Estimated by a model fitted to DFT

{"compound": "F-43m ZnS(111)B on Fd-3m Si(111)", "method": "surrogate r2SCAN+rVV10", "work of separation [J/m²]": 1.63}